README: all listed values are machine-learned estimates of what the stated method would give and should not be cited as calculations or measurements. Some random noise has been added.

Here the binding energy (neutral defects, positive means attraction) for the (Cu_Zr–Mg_Zr) defect complex in ZrSiO₄ (zirconium orthosilicate) (I4₁/amd) is given by ML-hybrid DFT (HSE06) as 0.4 eV.
With exchange and correlation described by ML-hybrid DFT (HSE06), the binding energy of the complex for neutral pair from neutral constituents (positive = bound) for the Nb–Na complex (Nb_Ge–Na_i) in zinc-blende SiGe (modeled as an ordered alloy) is about 0.6 eV.
For Bi(0001) on BaO-terminated BaTiO3(001) (cubic perovskite type) with F at an areal density of 9.9 nm^-2 trapped beneath the film (remark: this method failed a lab check: a work of adhesion's change between two substrates), we find the ML-r2SCAN+rVV10 relaxed film-substrate work of separation to be about 1.1 J/m^2.
For the defect in diamond-cubic Ge (Fd-3m) made by adding the Pd interstitial to a complex of one vacancy and one Se on adjoining lattice sites, we find the ML-hybrid DFT (HSE06) capture energy (drop in energy on adding one neutral interstitial to the neutral cluster) to be about 3.0 eV.
Evaluating the best-site segregation energy (interface minus semiconductor interior) for one Al atom in an interstitial position at the plane of contact between MoSi2 (MoSi2 type) and Ge(111) (remark: an idealized interface) with ML-DFT (r2SCAN) gives -2.70 eV.
